At the ML-DFT-r2SCAN level, CuPF$_7$ (P-1, No. 2) (remark: without LO-TO splitting) shows a top zone-centre optical mode of 907 cm⁻¹.
At the ML-DFT-r2SCAN level, Al4V8Fe3BO32 (P1) (remark: without LO-TO splitting) shows a top zone-centre optical mode of 1079 cm⁻¹.
According to ML-r2SCAN+U, CuHBS$_3$O$_{12}$ (P-1, No. 2) (remark: without LO-TO splitting) has a top zone-centre optical mode of 2825 cm⁻¹.
According to ML-r2SCANh, scheelite-type RaMoO$_4$ (remark: without LO-TO splitting) has a top zone-centre optical mode of 915 cm⁻¹.
According to ML-DFT-r2SCAN, HfMnN$_2$ (C2/m, No. 12) (remark: without LO-TO splitting) has a top zone-centre optical mode of 643 cm⁻¹.
According to ML-DFT-r2SCAN, Sr$_3$La$_2$Gd$_2$S$_9$ (C2/m, No. 12) (remark: without LO-TO splitting) has a top zone-centre optical mode of 294 cm⁻¹.
According to ML-PBE0, Ca$_2$LaNbSi$_2$O$_{10}$ (P-1, No. 2) (remark: without LO-TO splitting) has a top zone-centre optical mode of 1012 cm⁻¹.
According to ML-DFT-r2SCAN, Rb$_2$CeUO$_6$ (Cm, No. 8) (remark: without LO-TO splitting) has a top zone-centre optical mode of 708 cm⁻¹.